Surrogate-model predictions

Compound, Functional, Remark, Interfacial work of separation [J/m2]
Cmcm ZrTe5(010) on P6222 NbSi2(0001), estimated r²SCAN+rVV10, -, 0.97
β-W(110)/Cu₃Al(001) interface, estimated r²SCAN+rVV10, -, 4.02
Hf₂N₂S(011̄1)/InPO₄(010) interface, estimated r²SCAN+rVV10, -, 1.12
As₂Te₃(100)/Sm₂O₂Se(011̄1) interface, estimated r²SCAN+rVV10, -, 0.22
Rh(111) on Ga2O3(0001) (corundum structure), estimated r²SCAN+rVV10, this method failed a lab check: a work of adhesion's change between two substrates, 1.49
Ba₄Ta₂O₉(0001)/hexagonal MoTe₂(0001) interface, estimated r²SCAN+rVV10, -, 0.27
Pd₃Sn(110)/ScAl₃(111) interface, estimated r²SCAN+rVV10, -, 3.42
LaB₆(111)/Zr(0001) interface, estimated r²SCAN+rVV10, -, 3.35
TaN(101̄0) (P6̄2m)/LiPb(112̄0) interface, estimated r²SCAN+rVV10, -, 2.49
I4/mmm Y2BiO2(001) on R-3m NaRhO2(10-14), estimated r²SCAN+rVV10, this method failed a lab check: work of separation, 2.5
ThNi₂(101̄0)/Mo₃Ga(110) interface, estimated r²SCAN+rVV10, -, 5.38
Ta(100)/Nb₂Se(100) interface, estimated r²SCAN+rVV10, -, 3.12
PtSi(111) (MnP structure) covered by In(101), estimated r²SCAN+rVV10, "this method has passed no lab check, and failed one on pairs that react", 1.74
RbBr(110)/RuSb₂(101) interface, estimated r²SCAN+rVV10, -, 0.37
Cu(001) on Si3N4(10−10) (α-silicon nitride structure), estimated r²SCAN+rVV10, this method failed its lab check, 2.25
HfSi(111) (FeB structure) covered by Ba(110), estimated r²SCAN+rVV10, "this method has passed no lab check, and failed one on pairs that react", 1.59
PtGe(001)/CaGe₂O₅(100) interface, estimated r²SCAN+rVV10, this method failed a lab check: work of separation, 0.78
Al(111)/Ba₃Nb₂O₈(011̄2) interface, estimated r²SCAN+rVV10, this method failed a lab check: work of separation, 0.66
Nb(111)/Co₂MnGe(111) interface, estimated r²SCAN+rVV10, -, 4.73
YGe(010)/Co₂MnGe(110) interface, estimated r²SCAN+rVV10, -, 2.87
BaHCl(001)/Sr₄As₂O(001) interface, estimated r²SCAN+rVV10, -, 0.24
Fm-3m SnF3(100) on Pm-3m BaZrO3(100), estimated r²SCAN+rVV10, -, 1.28
TiSi₂(111) (Fddd)/TlBiTe₂(0001) interface, estimated r²SCAN+rVV10, this method failed a lab check: work of separation, 0.51
Hf₃AlN(001)/SrS(100) interface, estimated r²SCAN+rVV10, this method failed a lab check: work of separation, 1.03